ML estimates for real and hypothetical materials.

WMo₃Se₄S₄ in #156 (at 300 K) was studied in ML-r2SCAN+rVV10, where its isotopically pure κ_ph equals 63 W m⁻¹ K⁻¹.
ZnSi₂As₂Se₂ in #111 (temperature: 300) was studied in ML-r2SCAN+rVV10, where its lattice contribution to the thermal conductivity at 300 K (directional average, single isotope per element, r2SCAN + BTE) equals 17.0 W m⁻¹ K⁻¹.
Within ML-r2SCAN+U, Pb₂CoWO₆ in #225 (at 300 K) is found to have an isotopically pure κ_ph of 2.22 W m⁻¹ K⁻¹.
Sr₉HfMgAl₁₂O₃₀ in #2 (at 300 K) was studied in ML-r²SCAN, where its isotopically pure κ_ph equals 2.38 W m⁻¹ K⁻¹.